non-crystalline lanthanum silicon oxide (Si/(La+Si) = 0.34)
functional: ML-r2SCAN
remark: a learned potential made the glass
static dielectric constant ε_0: 18.0

amorphous Ge30Sb16Te34Se20
functional: ML-r2SCAN
remark: a learned potential made the glass
static dielectric constant ε_0: 30.9

non-crystalline Sn-Si-O (cation ratio Sn:Si = 69:31)
functional: ML-r2SCAN
remark: a learned potential made the glass
static dielectric constant ε_0: 10.7

amorphous Si67Y18Pb9B6 oxide
functional: ML-r2SCAN
remark: a learned potential made the glass
static dielectric constant ε_0: 7.08